ML-r2SCAN+rVV10 shifted to the HSE06 gap gives orthorhombic Cs2SbH in P21212 an Abbe value of 6.04.

ML-r2SCAN shifted to the HSE06 gap predicts that monoclinic SmCsP2S6 in P21 has an Abbe value of 17.8.